Provenance: each value below was estimated by a machine-learned model emulating the named method, and none was calculated or measured. Some random noise has been added.

Note that the estimated r2SCAN interfacial dopant segregation energy for an extra Nb atom between lattice sites at the boundary between Si(111) and a film of Mg (hcp) (remark: an idealized interface) is -0.68 eV.
At the estimated r2SCAN level, the segregation energy per dopant atom for the In_Si substitutional defect where Hf5Si3 meets SiGe(110) (remark: an idealized interface) is about -0.7 eV.
For a system consisting of VSi2 on Si(110) with an extra Fe atom between lattice sites at the interface (remark: an idealized interface), the estimated r2SCAN dopant segregation energy (positive if the dopant prefers the semiconductor interior to every interface site) is -2.55 eV.
What does estimated r2SCAN give for the minimum segregation energy (interface minus semiconductor interior, at the most favourable site) of the ZrSi2 (C49)/Ge(111) heterointerface hosting interstitial Ni (remark: an idealized interface)? -1.4 eV.
Estimated r2SCAN predicts the segregation energy per atom (most stable interface position minus a position inside the semiconductor) for B substituting for Si at the junction of Tl (hcp) and Si(001) (remark: an idealized interface) to be 0.1 eV.
The estimated r2SCAN interfacial dopant segregation energy for Cu at an interstitial site at an interface site in the amorphous Ga0.9Al0.1O1.5/Si(001) stack (remark: an idealized interface; a learned potential made the glass) is about 0.2 eV.
The segregation energy (negative when the best interface site is more stable than a site inside the semiconductor) that estimated r2SCAN assigns to a substitutional C atom at the interface of Ge(110) with an overlayer of In (remark: an idealized interface) is 0.12 eV.
The value we adopt for the estimated r2SCAN interfacial segregation energy of Si on the Ge sublattice at an interface site in the YB2/Ge(001) stack (remark: an idealized interface) is about 0.21 eV.
We report the estimated r2SCAN segregation energy per dopant atom for the N-on-Ge substitution at the plane of contact between PtSi and Ge(110) (remark: an idealized interface) as -1.91 eV.
In estimated r2SCAN, the best-site segregation energy (interface minus semiconductor interior) associated with an interstitial H atom at the NbIr/Si(110) interface (remark: an idealized interface) is about -0.8 eV.
What does estimated r2SCAN give for the solute segregation energy (energy with the dopant at its preferred interface site less that with it in the semiconductor) of the Pd_i defect sitting between the Cr (bcc) film and the SiGe(110) surface (remark: an idealized interface)? -1.8 eV.
Q: What is the estimated r2SCAN interface segregation energy (lowest-energy interface site minus semiconductor bulk site) for an interstitial B atom at the plane of contact between YIn and Ge(110) (remark: an idealized interface)? A: about -3.0 eV.
The estimated r2SCAN value of the bulk-to-interface segregation energy for Zr at an interstitial site sitting between the Tl film and the SiGe(110) surface (remark: an idealized interface) is about -2.2 eV.
